Learned estimates of DFT results for known or invented materials (not simulated directly)

ML-r2SCAN+rVV10 run on PdSO3 (C2/m) finished: phonon band center = 438 cm^-1
ML-r²SCAN run on Zr3PdPt2Sb3 (P-62m) finished: N(EF) = 0.502 per eV per atom
ML-r²SCAN run on Ta3W2Os (P4/mmm) finished: ρ·λ = 11.6 ×10⁻¹⁶ Ω m²
ML-r2SCAN+rVV10 run on Ac3TeS2 (P-3m1) finished: solar absorptance of an opaque sample = 42.8 %
ML-r²SCAN run on Ca3Ta3N7 (P2/c) finished: electron polaron effective mass = 0.62 m0
ML-r²SCAN run on Ca2RhAu (P4/mmm) finished: DOS(EF) = 0.273 per eV per atom
ML-r²SCAN run on Ca2Lu2InCu6P5 (Pnma) finished: elastic tensor component C33 = 174 GPa
ML-r²SCAN run on LaMn4Sn6 (Cm) finished: degree of transport spin polarisation = 20 %
ML-r²SCAN run on Mg2Ni(HSeO3)2(SeO3)2 (R3m), T/K = 300 finished: v_median of heat-carrying phonons = 2.57 km/s
ML-r²SCAN run on AcInTeO6 (P-31c) finished: predicted direct gap Eg^dir = 3.53 eV
ML-r²SCAN run on ScZnAl2 (Fm-3m) finished: mass per unit volume = 4.06 g/cc
ML-r²SCAN run on Ru2SiC2 (I4/mmm) finished: average sound velocity = 4.63 km/s